Li2BeSiS4 (I-4), (114) surface by ML-r2SCAN+rVV10 → IP 6.24 eV
orthorhombic MnMg2SrSe4(100) surface (Cmcm, #63) by ML-DFT-r2SCAN → IP 5.30 eV
NaAlCr2O8 (C2/m) by ML-DFT-r2SCAN → formation energy per atom -2.17 eV atom⁻¹
In0.625Ga0.375As0.4375P0.5625/AlAs1−xPx (x = 0.75) on a (001) AlAs0.9375P0.0625 substrate by ML-HSE06 + spin-orbit coupling (remark: this method failed a lab check) → barrier height for electrons going from the first layer to the second layer -0.01 eV
In0.4375Ga0.5625P/Al0.6875Ga0.3125As on ZnTe(001) by ML-HSE06 + spin-orbit coupling (remark: this method failed a lab check) → barrier height for electrons going from the first layer to the second layer 0.26 eV
glassy Fe0.77W0.07B0.16 by ML-DFT-r2SCAN (remark: a learned potential made the glass) → ΔE_form 0.11 eV atom⁻¹
SrxCa1−xHfO3 (x = 0.5)/CaZrO3 on a (001) NaTaO3 substrate by an ML model of a dielectric-dependent hybrid + spin-orbit coupling (remark: this method failed a lab check) → barrier height for electrons going from the first layer to the second layer -0.25 eV
amorphous Ga0.8Ba0.2O1.4/GaN gate stack by ML-r2SCAN with hybrid band edges (remark: a learned potential made the glass; this method failed a lab check) → electron injection barrier 0.78 eV
triclinic CuZn7Ti3AsHO17 (P-1, #2) by ML-DFT-r2SCAN → estimated electronic band gap 1.15 eV
amorphous ZrO2–In3Pt interface by ML-DFT-r2SCAN (remark: a learned potential made the glass; this method failed a lab check) → effective work function 4.00 eV
Bi3S2 (Aem2), neutral Bi vacancy, Bi-rich by ML-DFT-r2SCAN → formation energy 0.31 eV
orthorhombic strontium lutetium oxide (SrLu2O4) (Pnma, #62), (112) surface, from the bulk band edges by ML-DFT-HSE06 → IP 5.97 eV
orthorhombic Al3Cd2Ag4(013) surface (Amm2, #38) by ML-DFT-r2SCAN → E_surf 0.76 J/m^2
silicon yttrium oxynitride glass (Y/(Si+Y) = 0.36, N/(N+O) = 0.7) by ML-r2SCAN with HSE06's shift (remark: a learned potential made the glass; this method failed a lab check) → estimated Tauc gap 4.13 eV
Pm-3m ScF3(110) grown on Pm-3m NbIr3(100) by ML-r2SCAN+rVV10 (remark: this method failed a lab check) → ideal work of separation 1.58 J/m^2
tetragonal Pd3Sn3Zr18C16 (P4/mbm, #127) by ML-DFT-r2SCAN → room-temperature resistivity 56 μΩ-cm
monolayer MoS2 on VN(100) by ML-r2SCAN+rVV10 → unrelaxed separation energy per unit area 0.68 J/m^2
cubic Al2PdY6 (Fm-3m, #225) by ML-DFT-r2SCAN → estimated electronic band gap 0.00 eV
GaAs/MgS1−xSex (x = 0.1875) on a (001) GaSb substrate by ML-HSE06 + spin-orbit coupling (remark: this method failed a lab check) → barrier height for electrons going from the first layer to the second layer 1.07 eV
amorphous Ba0.6Ti0.4O1.4 on Si by ML-r2SCAN with hybrid band edges (remark: a learned potential made the glass; this method failed a lab check) → electron injection barrier 1.46 eV
tetragonal Pd3Te(110) surface (I-4, #82) by ML-r2SCAN+rVV10 → E_surf 0.97 J/m^2
orthorhombic sodium zinc orthosilicate (Na2ZnSiO4) (Pna21, #33), V_O migration, ion charge: -2, path: the easiest by ML-HSE06 on a learned potential's paths → diffusion barrier 0.79 eV
amorphous Zr0.8Pr0.2O1.9 on Si by ML-r2SCAN with hybrid band edges (remark: a learned potential made the glass; this method failed a lab check; 4f levels left out) → electron injection barrier 1.33 eV
AgIn on amorphous HfSiO4 with 7 O/nm² between them by ML-DFT-r2SCAN (remark: a learned potential made the glass; this method failed a lab check) → effective work function 5.18 eV
Ruddlesden–Popper Fe2La2SrO7 (I4/mmm, #139) by ML-r2SCAN+U and HSE06 → total (electronic + ionic) dielectric constant 40.4
rhombohedral W2GaDy3(11-20) surface (R3m, #160) by ML-DFT-r2SCAN → E_surf 1.38 J/m^2
monoclinic AgCa4O5 (Cm, #8) by ML-DFT-r2SCAN → estimated electronic band gap 0.41 eV
triclinic PdFe8Si7O28 (P1, #1) by ML-DFT-HSE06 → estimated electronic band gap 2.58 eV
Ba6Rh2Cu (P-31m) by ML-DFT-r2SCAN → ω_p 2.18 eV
cubic Ir2RbFr2F9 (Fm-3m, #225) by ML-DFT-r2SCAN → total (electronic + ionic) dielectric constant 5.51
monoclinic Hg4BiS2Cl5(001) surface (P21, #4), from the bulk band edges by ML-DFT-HSE06 → IP 7.27 eV
tetragonal Pt6ZrMg (P4/mmm, #123) by ML-DFT-r2SCAN → incompressibility 221 GPa